Estimates, from a fitted model

The ML-estimated band gap energy of Rb2PdBr4 is usually quoted as 1.84 electron volts.
The ML-estimated band-gap energy of LiCuV0.6P0.4O4 takes the value 2.44 eV.
For KYCdSe3, the room-temperature ML-estimated band gap energy is 2.55 eV.
Input parameters for Ba3SmIn0.7Ga0.3S6: ML-estimated band gap energy = 3.24 eV
Per our discussion, LiYSe2 has an ML-estimated band gap of 3.18 eV.
- RbGaS0.6Se1.4: ML-estimated band gap ~ 3.4 eV
For comparison, Cs4Rb2ZnPdBr10 has an ML-estimated band gap E_g of 0.05 eV.
Sc0.07Ga0.93N -> ML-estimated band gap: 3.4 eV